Task: estimate the ML-HSE06 result for HoSm7O8F8 [P4/nmm].
Answer: ε_∞ 3.20

Q: What does ML-r2SCAN with HSE06 band edges give for Sc5Si3 on top of ZnO (0001) (remark: this method failed a lab check)?
A: The Schottky barrier to the conduction band is -0.51 eV.

Task: estimate the ML-r2SCAN result for an AlLu3O6(21-34) slab [R-3] (from the bulk band edges).
Answer: IP 5.56 eV

Q: What does ML-r2SCAN give for crystalline Zr3AlN4 on amorphous HfSiO4 (remark: a learned potential made the glass)?
A: The unrelaxed W_sep is 1.54 J/m2.

Task: estimate the ML-r2SCAN+U result for Ni2BiSr5O10 [I4/mmm] (remark: without LO-TO splitting).
Answer: top zone-centre optical mode 598 1/cm

Task: estimate the ML-r2SCAN+rVV10 result for a bilayer of MgAl2Se4 (remark: this method failed a lab check).
Answer: ideal work of separation 0.234 J/m2

Q: What does ML-r2SCAN give for an Ag2Yb3Li3Cs4O9(100) slab [Cmc21] (from the bulk band edges)?
A: The IP is 2.37 eV.

Task: estimate the ML-r2SCAN+rVV10 result for Pb(001) on KTaO3(110) (cubic perovskite structure) (remark: this method failed a lab check).
Answer: work of separation W_sep 0.37 J/m2